Machine-learning estimates, not calculations

estimated hybrid DFT (HSE06) predicts that a N_Al-Mn_Al pair in aluminum nitride (remark: shallow levels aren't counted) has a (+3/+2) thermodynamic transition level below the conduction band edge of 5.37 eV.

ML-predicted hybrid DFT (HSE06) predicts that a Li_Hf-Ba_Hf pair in monoclinic hafnium oxide (remark: shallow levels aren't counted) has a (-1/-3) thermodynamic transition level below the conduction band edge of 3.73 eV.